Estimates, from a fitted model

For each compound: ML-estimated thermal conductivity [W/(m K)]; ML-estimated Debye temperature [K]
Bi2Fe3.6Ga0.4O9 2.9 365
Al0.5B0.5N 47 1147
Cd0.7Zn0.3Te 2.6 176
Sr3Zr2Mo7O28 1.7 324
CI2O3Sr2 1.3 192
Gd2.94Ba0.06Fe5O12 4.3 493
Ge2.7Si0.3N3.71O0.22 17 601
Hf0.71Mn0.29As [P63/mmc] 5.0 317
Ga2Ni 73 341
Sr5As3S12F 0.9 263
As2O0.02S2.98 1.7 200
Ca4ErB3Se10 1.0 229
orthorhombic PtBr4 [Cmmm] 1.4 127
Al5Sm3O12 8 638
Dy2GeSe5 [Pbam] 1.0 237
InP0.95Ge0.05 21 300
SnS0.01Se1.99 5.1 179
orthorhombic NiPb2 [Fddd] 21 165
orthorhombic Ba0.23Sr0.77SnO3 [Pnma] 3.1 513
KNa2Br3 1.8 198
Ge0.82Ti0.18O2 6.4 664
SbSe2 1.3 172
Na1.94Ag0.06O 4.6 451
Cd2SiS4 1.6 248